{"formula": "SrTeSe3", "sg": "Pnma", "xc": "ML-r2SCAN+rVV10", "electron effective mass [m0]": 0.54}
{"formula": "F4MgPb", "sg": "No. 140", "xc": "ML-r2SCAN+U", "electron effective mass [m0]": 0.72}
{"formula": "CaHfNa2Se4", "sg": "No. 22", "xc": "ML-r²SCAN", "electron effective mass [m0]": 0.65}
{"formula": "BiCs2O8PW", "sg": "No. 1", "xc": "ML-r²SCAN", "electron effective mass [m0]": 2.74}
{"formula": "Be4HfN4", "sg": "No. 215", "xc": "ML-r2SCAN, without spin-orbit coupling, over all directions", "electron effective mass [m0]": 0.61}
{"formula": "MoSe7TeTh", "sg": "No. 14", "xc": "ML-r²SCAN", "electron effective mass [m0]": 1.37}
{"formula": "C7H10N2O6", "sg": "No. 4", "xc": "ML-r²SCAN", "electron effective mass [m0]": 8.1}
{"formula": "ordered Ba2Cd0.5Hg0.5O3", "sg": "No. 182", "xc": "ML-r2SCAN, without spin-orbit coupling, over all directions", "electron effective mass [m0]": 0.63}
{"formula": "NaScTi2O6", "sg": "C2/c", "xc": "ML-r²SCAN", "electron effective mass [m0]": 5.9}
{"formula": "AgBiS3Sn", "sg": "No. 11", "xc": "ML-r2SCAN+rVV10", "electron effective mass [m0]": 0.39}
{"formula": "AgBr3Mn", "sg": "No. 12", "xc": "ML-r2SCAN+U+rVV10", "electron effective mass [m0]": 0.33}
{"formula": "Cu3SiSb3Mo7S19", "sg": "P-1", "xc": "ML-r²SCAN", "electron effective mass [m0]": 1.24}
{"formula": "FNRa2", "sg": "No. 141", "xc": "ML-r²SCAN", "electron effective mass [m0]": 0.35}
{"formula": "Br12OsS2", "sg": "No. 12", "xc": "ML-r2SCAN+rVV10", "electron effective mass [m0]": 6.2}
{"formula": "LiO6PuRa2", "sg": "No. 36", "xc": "ML-r²SCAN", "electron effective mass [m0]": 22.6}
{"formula": "BaO6V2", "sg": "No. 162", "xc": "ML-r²SCAN", "electron effective mass [m0]": 2.68}
{"formula": "O32Pb2Si15", "sg": "No. 1", "xc": "ML-r²SCAN", "electron effective mass [m0]": 2.05}
{"formula": "CdO4Sb2Se3", "sg": "No. 2", "case": "carriers: electrons", "xc": "ML-HSE06 with spin-orbit coupling where it matters, over all directions", "electron effective mass [m0]": 0.50}
{"formula": "C15H24N2O4", "sg": "No. 1", "xc": "ML-r2SCAN+rVV10", "electron effective mass [m0]": 8.7}
{"formula": "LiGaTi2O6", "sg": "C2/m", "xc": "ML-r²SCAN", "electron effective mass [m0]": 2.21}
{"formula": "K2Al2ZnCdTe6", "sg": "C2/c", "xc": "ML-r²SCAN", "electron effective mass [m0]": 0.40}
{"formula": "CoTiF5", "sg": "P-1", "xc": "ML-r2SCAN+U", "electron effective mass [m0]": 16.1}
{"formula": "Ca2ClO4P", "sg": "No. 57", "xc": "ML-r²SCAN", "electron effective mass [m0]": 0.56}
{"formula": "BaBeTe2", "sg": "No. 166", "xc": "ML-r2SCAN+rVV10", "electron effective mass [m0]": 0.49}